Predictions of a model fitted to DFT for real and hypothetical materials (not simulated directly)

ML-r²SCAN+rVV10 run on P3221 SiO2(10-10) on Cmcm AgCuS(010) (remark: this method failed a lab check) finished: interfacial work of separation = 1.70 J/m²
ML-r²SCAN+rVV10 run on film of α-Ti3SiC2(0001) on cubic SrS(100) (remark: this method failed a lab check) finished: interfacial work of separation = 1.24 J/m²
ML-r²SCAN+rVV10 run on film of tetragonal NbP(001) on hexagonal CaAgP(0001) (remark: this method failed a lab check) finished: interfacial work of separation = 2.51 J/m²
ML-r²SCAN+rVV10 run on film of cubic Co2MnSi(110) on tetragonal InGaAs2(100) [zincblende (110)] (remark: this method failed a lab check) finished: interfacial work of separation = 2.13 J/m²
ML-r²SCAN+rVV10 run on film of body-centered cubic Na(110) on orthorhombic ScAlN2(100) [wurtzite (11-20)] (remark: this method failed a lab check) finished: interfacial work of separation = 0.82 J/m²
ML-r²SCAN+rVV10 run on film of cubic K2Pt(110) on polar orthorhombic ZrO2(110), coincidence cell 2 (remark: this method failed a lab check) finished: interfacial work of separation = 1.15 J/m²
ML-r²SCAN+rVV10 run on film of rhombohedral Ni3C(01-12) on tetragonal Ta2Si(101) (remark: this method failed a lab check) finished: interfacial work of separation = 5.04 J/m²
ML-r²SCAN+rVV10 run on film of rhombohedral KHoS2(10-14) on orthorhombic SnS(100) (remark: this method failed a lab check) finished: interfacial work of separation = 0.48 J/m²
ML-r²SCAN+rVV10 run on film of body-centered cubic Ta(110) on cubic ZnSe(110) (remark: this method failed a lab check) finished: interfacial work of separation = 2.30 J/m²
ML-r²SCAN+rVV10 run on Cm ScAl3N4(010) [wurtzite (11-20)] on Pm-3m LaAlO3(110) (remark: this method failed a lab check) finished: interfacial work of separation = 1.98 J/m²
ML-r²SCAN+rVV10 run on film of cubic CdSe(111)A on zircon-type HfSiO4(100) (remark: this method failed a lab check) finished: interfacial work of separation = 0.56 J/m²
ML-r²SCAN+rVV10 run on film of monoclinic Ba2TiO4(001) on orthorhombic NiSi(001) (remark: this method failed a lab check) finished: interfacial work of separation = 1.41 J/m²
ML-r²SCAN+rVV10 run on Im-3m Li(110) on R-3m Bi4Se3(0001) (remark: this method failed a lab check) finished: interfacial work of separation = 1.66 J/m²
ML-r²SCAN+rVV10 run on film of hexagonal Sc5Si3(0001) on body-centered cubic W(110) (remark: this method failed a lab check) finished: interfacial work of separation = 3.82 J/m²
ML-r²SCAN+rVV10 run on film of ζ-Fe2N-type W2C(010) on hexagonal FeSn(10-10) (remark: this method failed a lab check) finished: interfacial work of separation = 3.65 J/m²
ML-r²SCAN+rVV10 run on film of tetragonal CuGaS2(101) on normal spinel MgIn2S4(100) (remark: this method failed a lab check) finished: interfacial work of separation = 0.92 J/m²